Estimates for ideal, clean interfaces

Formula; Method; Remark; Work of separation W_sep [J/m2]
NiSi2(111)/IrSi(101) interface; estimated r²SCAN+rVV10; -; 2.71
Pmmn RuB2(100) on P63/mmc Zn(0001); estimated r²SCAN+rVV10; -; 2.26
Pt5Se4(001)/V2GaC(0001) interface; estimated r²SCAN+rVV10; -; 3.38
HfO2(100) (polar orthorhombic hafnia type) covered by V(110); estimated r²SCAN+rVV10; this method failed a lab check: a work of adhesion's change between two substrates; 2.78
Ba3SnO(100)/ScGe2(010) interface; estimated r²SCAN+rVV10; -; 1.86
P-6m2 WC(11-20) on Pnma LaRhO3(110); estimated r²SCAN+rVV10; this method failed a lab check: work of separation; 4
Ru2Si(001)/LaPt2(110) interface; estimated r²SCAN+rVV10; -; 3.65
fcc Co(100)/TiO2(101) [I41/amd] interface; estimated r²SCAN+rVV10; this method failed a lab check: work of separation; 1.52
NiSb(10-10)/GdTaO4(010) interface; estimated r²SCAN+rVV10; this method failed a lab check: work of separation; 0.32
ZrS(001)/InPO4(011) interface; estimated r²SCAN+rVV10; this method failed a lab check: work of separation; 1.64
TaB2(10-11)/Ta3B2(111) interface; estimated r²SCAN+rVV10; -; 4.49
ZnGa2O4(100)/RuP2(101) interface; estimated r²SCAN+rVV10; -; 2.3
P-3m1 Nd2O2Se(01-11) on P4mm PbTiO3(100); estimated r²SCAN+rVV10; -; 1.57
Ta3Al2C(100)/LiPb(10-11) interface; estimated r²SCAN+rVV10; -; 2.13
CoSn(10-10)/MgTe2(100) interface; estimated r²SCAN+rVV10; this method failed a lab check: work of separation; 1.24
FeNi3(110)/MnSb(10-10) interface; estimated r²SCAN+rVV10; -; 3.07